All results below come from a machine-learned surrogate that estimates what the named method would give; none is a calculation or measurement. Some random noise has been added.

The association energy for neutral defects (positive = bound) obtained with estimated hybrid DFT (HSE06) for a vacancy of Si next to interstitial Cr in zinc-blende SiGe (F-43m, an ordered alloy) is about 2.9 eV.
In the estimated hybrid DFT (HSE06) description of the vacancy-centred ZnSnV cluster in α-germanium (remark: all defects neutral), the total vacancy-dopant binding energy is 1.8 eV.
Q: What is the estimated hybrid DFT (HSE06) E<sub>bind</sub> (positive means attraction) for neutral defects for the Sr<sub>Ge</sub>–N<sub>i</sub> pair in zinc-blende SiGe (F-43m, no. 216, ordered alloy)? A: about 2.6 eV.
Here the complex binding energy for neutral pair from neutral constituents (positive if bound) for a complex of substitutional iron and substitutional barium in Ge is given by estimated hybrid DFT (HSE06) as 1.5 eV.
The value we adopt for the estimated hybrid DFT (HSE06) interstitial trapping energy (energy before capture minus energy after, neutral charge states throughout) of a single vanadium interstitial bound to a cluster of four In substituted next to a vacancy in Si-I is about 1.2 eV.
For the capture energy (drop in energy on adding one neutral interstitial to the neutral cluster) of a vacant site bordered by two Mg in substitutional positions in diamond-cubic Ge (Fd-3m) after capturing H at an interstitial site, estimated hybrid DFT (HSE06) yields 1.8 eV.
When the vacancy-dopant cluster Ge2Al2V in Si-I (remark: all defects neutral) is treated with estimated hybrid DFT (HSE06), the cumulative binding energy is 3.2 eV.
The incremental binding energy (separate cluster and interstitial minus the combined complex, all neutral) for the defect in silicon-I made by adding interstitial Ru to a cluster of four Ga substituted next to a vacancy, according to estimated hybrid DFT (HSE06), is about 2.0 eV.
